Estimates, from a fitted model

Columns: ML-estimated bulk modulus B [GPa]; ML-estimated thermal conductivity [W m⁻¹ K⁻¹]; ML-estimated volume per atom [Å³]
Al3Te4 is 26.4 1.80 32
B2Fe2Ni is 228 19.0 8.7
CLi7NO4P is 54 2.35 9.9
AsN3O9 is 13.0 2.15 13.4
GeLaNbO9Ru2 is 136 2.09 12.3
RuSi2 is 199 16.8 13.8
Au5NiYb is 138 43.9 17.4
dititanium carbide is 158 35.3 13.2
O6V6Yb is 182 4.63 10.4
Al0.64In0.1235C0.0065Ga0.23N is 187 11.7 11.2
I6K2Se is 14.0 0.497 40
MgH2SeO5 is 47.9 2.73 10.6
Tl3PO4 is 20.4 1.18 19.2
Cr3CsS5 is 64 1.77 20
F6HSb is 8.4 2.59 13.7
Sb3.36As0.64 is 41.0 9.3 29
orthorhombic CaFeNi2O12P3 [Imma] is 121 4.26 11.4
Al0.027In0.5121Nb3Te4 is 73 1.49 25
nickel bromate is 32.0 2.98 14.0
MoNbMn is 213 23.1 15.0
RbFe0.01Ga0.99O2 is 73 3.71 16.5
trigonal TiS1.7O0.3 [P-3m1] is 53 3.01 18.1
KCaF3 is 50 4.44 16.8
Ir2La2O7 is 179 3.16 12.7